Neural-network predictions for possibly hypothetical materials.

[ML-r²SCAN] ZnNi2O3 (No. 164): estimated gap slope with log volume = -4.89 eV
[ML-r²SCAN] PaAlBaO5 (No. 15): estimated gap slope with log volume = -2.52 eV
[ML-r²SCAN+rVV10] PbSe2 (Fdd2): estimated gap slope with log volume = 1.85 eV
[ML-r²SCAN+rVV10] Nb3Na2Cl9 (No. 12): estimated gap slope with log volume = 0.56 eV
[ML-r²SCAN+rVV10] C6H12CaCl4O9S2 (No. 2): estimated gap slope with log volume = 0.15 eV
[ML-r²SCAN] ScVIr2Sb2 (Pmn21): estimated gap slope with log volume = 0.21 eV
[ML-r²SCAN] Sr3NiIrO6 (C2/c): estimated gap slope with log volume = 0.91 eV
[ML-r²SCAN+U] FeTl3Dy2C3O12 (No. 63) (remark: 4f levels left out): estimated gap slope with log volume = 2.55 eV
[ML-r²SCAN] Ba2PbF8 (P3m1): estimated gap slope with log volume = -1.12 eV
[ML-r²SCAN+rVV10] AsSnI (No. 61): estimated gap slope with log volume = 0.63 eV
[ML-r²SCAN+U] In3GdO6 (No. 24): estimated gap slope with log volume = -3.72 eV
[ML-r²SCAN] Zr3Ba8Sb4O24 (No. 139): estimated gap slope with log volume = -8.48 eV
[ML-r²SCAN+rVV10] Tl2Y6Rb2Si3At14 (No. 2): estimated gap slope with log volume = 1.95 eV
[ML-r²SCAN] CaZrV2O8 (No. 119): estimated gap slope with log volume = -1.30 eV
[ML-r²SCAN+U] Al7Pb3O13Cl (No. 161): estimated gap slope with log volume = -0.25 eV
[ML-r²SCAN] SnCaF6 (No. 148): estimated gap slope with log volume = -0.54 eV
[ML-r²SCAN+U] ZnBa4O6 (No. 31): estimated gap slope with log volume = 0.66 eV
[ML-r²SCAN+U] Nb4Mn3Cs3O16 (No. 2): estimated gap slope with log volume = 0.58 eV
[ML-r²SCAN] ScBeNa3Si2O8 (No. 18): estimated gap slope with log volume = -5.22 eV
[ML-r²SCAN] Cr3KSi2O9 (No. 1): estimated gap slope with log volume = -1.70 eV
[ML-r²SCAN] PdBeCuO4 (No. 74): estimated gap slope with log volume = 0.43 eV
[ML-r²SCAN+rVV10] In2TlBr2Cl (No. 139): estimated gap slope with log volume = 4.97 eV
[ML-r²SCAN+U+rVV10] Fe3RbTe2Cl14F4 (No. 4): estimated gap slope with log volume = 0.52 eV
[ML-r²SCAN] SmIn3Rh2Se4S8 (P2/c) (remark: 4f levels left out): estimated gap slope with log volume = 0.07 eV
[ML-r²SCAN] Sn21Sr9As8P30 (No. 1): estimated gap slope with log volume = -0.43 eV
[ML-r²SCAN] MnZn4Te5 (No. 8): estimated gap slope with log volume = -0.19 eV
[ML-r²SCAN] BeKCsH4 (No. 63): estimated gap slope with log volume = 0.43 eV
[ML-r²SCAN+rVV10] CuCaSbTe3 (No. 11): estimated gap slope with log volume = -2.85 eV
[ML-r²SCAN+rVV10] Tl2K3CsBr6 (No. 12): estimated gap slope with log volume = -0.15 eV
[ML-r²SCAN+U] Fe22Zr2O33 (No. 1): estimated gap slope with log volume = 2.11 eV
[ML-r²SCAN+rVV10] Ge18F33Cl3O5 (No. 1): estimated gap slope with log volume = 0.58 eV
[ML-r²SCAN] rubidium hexafluorohafnate (No. 164): estimated gap slope with log volume = -2.97 eV